Machine-learning estimates, not calculations

[ML-predicted r2SCAN+rVV10] Cmcm NbB(010)/I4₁md NbAs(001) interface: work of separation per unit area = 4.31 J/m^2
[ML-predicted r2SCAN+rVV10] Pm3̄m ErMg(111)/Pnma YFeO₃(110) interface (remark: this method failed a lab check: work of separation): work of separation per unit area = 3.3 J/m^2
[ML-predicted r2SCAN+rVV10] P6₃/mmc Lu(101̄0)/Fd3̄m LuIr₂(111) interface: work of separation per unit area = 4.83 J/m^2
[ML-predicted r2SCAN+rVV10] C2/m Pt3Si(11-1) on P63/mmc GaSe(0001) (remark: this method failed a lab check: work of separation): work of separation per unit area = 0.77 J/m^2
[ML-predicted r2SCAN+rVV10] Fd3̄m Fe₃O₄(110)/Fm3̄m Ag(100) interface: work of separation per unit area = 1.02 J/m^2
[ML-predicted r2SCAN+rVV10] Cmc2₁ Rb₂Se₃(010)/I4/mmm SnF₄(001) interface: work of separation per unit area = 0.44 J/m^2
[ML-predicted r2SCAN+rVV10] Fd3̄m YNi₂(111)/P4₂/mnm MoO₂(101) interface: work of separation per unit area = 3.15 J/m^2
[ML-predicted r2SCAN+rVV10] Pm-3m SmRh(100) on Pmmn Ag3Sn(001): work of separation per unit area = 2.82 J/m^2
[ML-predicted r2SCAN+rVV10] P-3m1 BaMg2P2(10-11) on P63/mmc SrAgP(10-10): work of separation per unit area = 0.83 J/m^2
[ML-predicted r2SCAN+rVV10] Im3̄m Mo(110)/P6₃/mcm Sc₅Si₃(0001) interface: work of separation per unit area = 3.86 J/m^2
[ML-predicted r2SCAN+rVV10] P4/nmm CuMnAs(001) on Pm-3n Nb3Au(100): work of separation per unit area = 3.75 J/m^2
[ML-predicted r2SCAN+rVV10] P63/mmc Ti3SiC2(0001) on R-3m UO2F2(0001) (remark: this method failed a lab check: work of separation): work of separation per unit area = 2.68 J/m^2
[ML-predicted r2SCAN+rVV10] P6₃/mmc Er(101̄0)/Pnma BeAl₂O₄(100) interface (remark: this method failed a lab check: work of separation): work of separation per unit area = 2.64 J/m^2
[ML-predicted r2SCAN+rVV10] P4132 Ta3Al2C(100) on P63/mcm Nb5N6(10-10): work of separation per unit area = 3.9 J/m^2
[ML-predicted r2SCAN+rVV10] Fm3̄m LiH(100)/C2/m Gd₃BiO₃(100) interface: work of separation per unit area = 0.39 J/m^2
[ML-predicted r2SCAN+rVV10] Be(0001) on CaWO4(112) (scheelite structure) (remark: this method failed a lab check: a work of adhesion's change between two substrates): interface separation energy = 0.7 J/m^2